## Nb$_3$BiLi$_{11}$KO$_{16}$ (space group Cm)
ML-r²SCANh results
heat of formation: -2.35 eV atom⁻¹

## NiZn$_9$Al$_8$Ca$_6$Li$_2$ (space group Cm)
ML-r2SCAN meta-GGA results
estimated E$_{gap}$: 0.00 eV

## Ca$_2$AsO$_3$N (space group Pnma), Ca–N antisite pair, charge: 0
ML-r2SCAN meta-GGA results
E$_f$ (close antisite pair): 6.63 eV

## PtCoO$_2$(01$\bar{1}$2)/ZrGe$_2$(021) interface
ML-r²SCAN+rVV10 results
remark: this method failed a lab check
work of separation (WoS): 2.04 J m-2